# Neural-network predictions for materials that may not exist (not simulated directly)

According to ML-r²SCAN + SOC, B10H16ClN in P21, No. 4 has a magnitude of the valence-band spin splitting of 0.02 meV. According to ML-r²SCAN + SOC, Rb7O2BrCl2 in Imm2, No. 44 has a magnitude of the valence-band spin splitting of 0.04 meV. According to ML-r²SCAN + SOC, CF2Rh2 in Pna21 has a magnitude of the valence-band spin splitting of 9.88 meV. According to ML-r²SCAN + SOC, (ClO2)BiF6 in P2/c, No. 13 has a magnitude of the valence-band spin splitting of 0.00 meV. At the ML-r²SCAN + SOC level, CH3Cl3Hf in Pnma, No. 62 shows a magnitude of the valence-band spin splitting of 0.00 meV. At the ML-r²SCAN + SOC level, Li2MgCl4 in I-42m, No. 121 shows a magnitude of the valence-band spin splitting of 0.09 meV. According to ML-r²SCAN + SOC, CsGa6Sb7 in P21, No. 4 has a magnitude of the valence-band spin splitting of 3.59 meV. According to ML-r²SCAN + SOC, SrZn15Si8O32 in P1, No. 1 has a magnitude of the valence-band spin splitting of 0.02 meV. At the ML-r²SCAN + SOC level, B19H16O2 in P-1, No. 2 shows a magnitude of the valence-band spin splitting of 0.00 meV. According to ML-r²SCAN + SOC, CoTe6I3 in R-3c, No. 167 has a magnitude of the valence-band spin splitting of 0.00 meV. At the ML-r²SCAN + SOC level, RbScP2S6 in Fdd2, No. 43 shows a magnitude of the valence-band spin splitting of 2.48 meV. According to ML-r²SCAN + SOC, Lu3CuBi3PdO12 in P-1, No. 2 has a magnitude of the valence-band spin splitting of 0.00 meV. At the ML-r²SCAN + SOC level, CaGa2Te4 in P-42m, No. 111 shows a magnitude of the valence-band spin splitting of 0.97 meV. According to ML-r²SCAN + SOC, ScAl2CON in R-3m has a magnitude of the valence-band spin splitting of 0.00 meV. At the ML-r²SCAN + SOC level, Ca2TiO4 in Pnma, No. 62 shows a magnitude of the valence-band spin splitting of 0.00 meV. According to ML-r²SCAN + SOC, K2Ba3O4 in R-3m, No. 166 has a magnitude of the valence-band spin splitting of 0.00 meV.